# Predictions of a model fitted to DFT (not simulated directly)

At the ML-r2SCAN+rVV10 level, a cubic HfRu (100)/cubic FeNi₃ (100) stack (remark: this method failed a lab check) shows a work of interfacial separation of 4.65 J/m².

At the ML-r2SCAN+rVV10 level, Fm-3m LiCl(100) on R-3 MnTiO3(10-14) (remark: this method failed a lab check) shows a work of interfacial separation of 0.58 J/m².

According to ML-r2SCAN+rVV10, a tetragonal tin monoxide (001)/monoclinic CuAl (112̄) stack (remark: this method failed a lab check) has a work of interfacial separation of 1.04 J/m².

At the ML-r2SCAN+rVV10 level, a full-Heusler Co₂FeSi (100)/tetragonal lead titanate (100) stack (remark: this method failed a lab check) shows a work of interfacial separation of 2.72 J/m².

According to ML-r2SCAN+rVV10, a tetragonal Cu₂HgSiTe₄ (001)/tetragonal Ca₄Sb₂O (001) stack (remark: this method failed a lab check) has a work of interfacial separation of 0.76 J/m².

At the ML-r2SCAN+rVV10 level, a hexagonal Hf₅Ge₃ (101̄0)/cubic germanium (110) stack, fit 2 (remark: this method failed a lab check) shows a work of interfacial separation of 3.06 J/m².

According to ML-r2SCAN+rVV10, Pnma PtSi(100) on Pm-3m SrTiO3(110), fit 2 (remark: this method failed a lab check) has a work of interfacial separation of 1.55 J/m².

According to ML-r2SCAN+rVV10, a hexagonal niobium diboride (112̄0)/zircon-type zirconium silicate (110) stack (remark: this method failed a lab check) has a work of interfacial separation of 1.35 J/m².